Estimates, from a fitted model

compound | ML-estimated formation energy [eV/atom]
Rb2MoBr6 -1.3
Ni2C 0.07
Lu2Se4S11 -0.63
Sm2Pb2O7 -2.3
Ba3MoO6 -2.8
Bi2Ru 0.08
Rb12Li6Cd3FeCl26 -2.0
FeI3 (R-3, #148) -0.29